| Crystal | Space group | System | Method | Remark | Result |
|---|---|---|---|---|---|
| C6H16F2N2O6SU | P-1, #2 | - | ML-r2SCAN+rVV10 | - | shear modulus of elasticity 9 GPa |
| Ag3 Ga3 P6 Sn2 | I-43m | (110) surface | ML-r2SCAN meta-GGA | - | IP 5.1 eV |
| melt-quenched amorphous SiO$_{2}$-Sc$_{2}$O$_{3}$ (molar ratio 70.1:29.9) | - | - | ML-HSE06 hybrid DFT | a learned potential made the glass | estimated energy gap including band tails 5.6 eV |
| Fm-3m ZrO$_{2}$(110)/P4mm BaTiO$_{3}$(100) interface | - | - | ML-r2SCAN+rVV10 | this method failed a lab check | work per unit area to separate the interface into two free surfaces 2.1 J m-2 |
| MnN4Rh3 | R-3m | - | ML-r2SCAN, quasi-harmonic to first order | - | average linear CTE at 300 K (r2SCAN) 7 10⁻⁶/K |
| melt-quenched amorphous Al$_{0.52}$Hf$_{0.48}$O$_{1.42}$N$_{0.21}$ | - | - | ML-r2SCAN+rVV10 | a learned potential made the glass | mass density 6.8 g/cm³ |
| CH$_{2}$O$_{2}$ | Pna2$_{1}$ | point defect O$_{\mathrm{i}}$ | ML-HSE06 hybrid DFT | further charges may be stable | (+/0) CTL above the VBM 1.2 eV |
| SrC$_{4}$N$_{2}$H$_{4}$At$_{2}$ | C2/m | - | ML-r2SCAN+rVV10 | without LO-TO splitting | highest-frequency Γ mode without LO–TO splitting 3421 cm-1 |
| Sb | R-3m | dilute-limit Au incorporation | ML-r2SCAN+rVV10 | - | solution enthalpy referenced to the pure solute element 0.6 eV |
| β-Ga$_{2}$O$_{3}$(100) contacted by Sm | - | - | ML-r2SCAN with HSE06 band edges | this method failed a lab check; 4f levels left out | n-type Schottky barrier 0.1 eV |
| melt-quenched amorphous Se$_{39}$La$_{33}$As$_{15}$Si$_{13}$ | - | - | ML-r2SCAN+rVV10 | a learned potential made the glass | modulus of elasticity in tension 44 GPa |
| As1 Ni1 Zn2 | P4mm | (001) surface | an ML model of the study of adsorption in HSE06 (starting from r2SCAN's structures) | - | ΔE$_{ads}$(OH) at the HSE06 level 0.0 eV |